crystal, space group, case, theory, remark, result
F in Ni at 800 K, -, -, ML-r²SCAN, -, grain boundary segregation free energy -1.42 eV
Au5Ni4GaLa14, #140, (101) surface plane, ML-r²SCAN, -, surface energy γ 0.83 J/m²
BiGa3RbKO7, #2, -, ML-r2SCAN+rVV10, -, effective mass of holes 7.2 m_0
amorphous Ni60B32Zr8 oxide, -, -, ML-r2SCAN with HSE06's shift, a learned potential made the glass; this method failed a lab check, predicted Tauc bandgap Eg 4.63 eV
Sn3GeTe4, R3m, "Ge and Sn on each other's sites, charge: 0", ML-r2SCAN+rVV10, -, formation energy of a close antisite pair -0.09 eV
PdCa2F6, #64, -, ML-r²SCAN, without LO-TO splitting, highest-frequency Γ mode without LO–TO splitting 530 cm-1
TlBr3 homobilayer, -, -, ML-r2SCAN+rVV10, this method failed a lab check, interfacial work of separation 0.208 J/m²
Ga9Rb2Fr, #119, -, ML-r²SCAN, -, bulk modulus 39.2 GPa
Sn2NbZr3C2, #156, -, ML-r²SCAN, -, Drude plasma frequency 4.53 eV
Cu3Au(111)/monolayer SnO, -, -, ML-r2SCAN+rVV10 with HSE06 band edges, this method failed a lab check, Schottky barrier Φn 1.48 eV
In0.375Ga0.625As0.0625Sb0.9375/Al0.375In0.625As heterostructure on a (001) In0.625Al0.375As substrate, -, -, ML-HSE06 + SOC, this method failed a lab check, valence band offset (In0.375Ga0.625As0.0625Sb0.9375 relative to In0.625Al0.375As) 1.09 eV
Pb9Ra3Br2Cl24, #221, -, ML-r2SCAN+rVV10, -, electron band mass 0.66 m_0
"a-HfSiO4 with a Pt3Ru metal gate, with 7 interfacial O atoms per nm²", -, -, ML-r²SCAN, a learned potential made the glass; this method failed a lab check, effective work function (EWF) 6.44 eV
Al4Ba3Sb2Si4O22, #147, -, ML-HSE06, -, high-frequency dielectric constant 2.82
In3Zn3TaCs3Cl16, #1, -, ML-r2SCAN+rVV10, -, electron band mass 8.5 m_0
glassy Si13.9Hf12.5Al8.3O65.3, -, -, ML-r2SCAN+rVV10, a learned potential made the glass, Young's modulus E 101 GPa
VSrLiO4, #82, -, ML-r²SCAN, -, αV/3 at 300 K 13.7 ppm/°C
Ru2MgHf3, #123, -, "ML-r2SCAN, quasi-harmonic to first order", -, r²SCAN orientation-averaged coefficient of linear thermal expansion at 300 K 7.6 ppm/°C
glassy Nb11.6Sn9.8W7.5O71.1, -, -, ML-r²SCAN, a learned potential made the glass, static k value 14.4
Bi3CaSe6, #11, -, ML-HSE06, -, predicted VBM–CBM gap 0.00 eV
In3SbSe3, #7, "selenium monovacancy, at the chemical potential limit most favorable to the defect", ML-r2SCAN+rVV10 with HSE06 band edges, further charges may be stable, midgap formation energy 1.00 eV
Cr3Ge contact to InP(001), -, -, ML-r²SCAN, -, energy per unit interface area 1.32 J/m²
NiPrO2F, #1, -, ML-r2SCAN+rVV10, -, bulk modulus 142 GPa
In0.1875Al0.125Ga0.6875Sb/Ga0.75In0.25Sb heterostructure on a (001) InAs0.625Sb0.375 substrate, -, -, ML-HSE06 + SOC, this method failed a lab check, conduction band offset (In0.25Ga0.75Sb relative to In0.1875Al0.125Ga0.6875Sb) -0.14 eV
PtIn3Y3, #44, -, ML-r²SCAN, -, bulk modulus 71 GPa
RhSi3P2, #1, -, ML-r²SCAN, -, effective mass of holes 0.51 m_0
Ge3N4, #227, "(100) surface plane, from the bulk band edges", ML-HSE06, -, VBM depth below vacuum 6.92 eV
Mg2Ta4N, #227, (311) surface plane, ML-r2SCAN+rVV10, -, surface energy γ 2.21 J/m²
"TaN(10-10) [P-6m2]/rock-salt KF(100) stack, coincidence cell 2", -, -, ML-r2SCAN+rVV10 with HSE06 band edges, this method failed a lab check, Schottky barrier Φn 4.97 eV
Ir2ZrYPr, #6, (111) surface plane, ML-r²SCAN, -, work function 3.26 eV
Na2Y2CdBr10, P-1, -, ML-r2SCAN+rVV10 and HSE06, -, static relative permittivity 7.0
In4CdP4Se, #160, boron replacing phosphorus, ML-r2SCAN+rVV10 with HSE06 band edges, further charges may be stable, (-/0) charge transition level above the VBM 0.20 eV